Machine-learning estimates, not calculations

CuAu-type InGaAs2, first-neighbour pair formed by Ge at a site normally held by Ga and substitutional Ta on the In site, an ordered alloy by surrogate HSE06 => complex binding energy for total charge +1 0.02 eV
monoclinic ZrO2, missing oxygen atom beside a phosphorus atom occupying a zirconium site by ML-HSE06 => pair binding energy (P_Zr(-3) + v_O(0) → P_Zr–v_O(-3)) 1.44 eV
bulk hexagonal BN, Ag_B-V_N pair by ML-HSE06 => binding energy with the Fermi level at mid-gap 6.34 eV
zinc-blende GaP in F-43m, extra Mn atom between lattice sites as a nearest neighbour of the V_P defect by ML-HSE06 => stabilization energy of the pair in v_P(-1) + Mn_i(0) → v_P–Mn_i(-1) 1.95 eV
sapphire (Al2O3), Ge on Al's site next to Li on Al's site by ML-HSE06 => binding energy of the complex formed via Ge_Al(+1) + Li_Al(0) → Ge_Al–Li_Al(+1) 0.45 eV
rutile TiO2 in P42/mnm, Mg on the Ti site paired with a Na_i interstitial by surrogate HSE06 => binding energy (positive if they attract) (Mg_Ti(-2) + Na_i(+1) → Mg_Ti–Na_i(-1)) 0.19 eV
2H-AlN, Fe occupying one Al site in the first coordination shell of interstitial O by surrogate HSE06 => fixed-charge binding energy for Fe_Al(0) + O_i(0) → Fe_Al–O_i(0) 0.3 eV
β-Ga2O3, nickel interstitial beside calcium on the gallium site by surrogate HSE06 => binding energy with the Fermi level at the host's own trapped hole's level 0.37 eV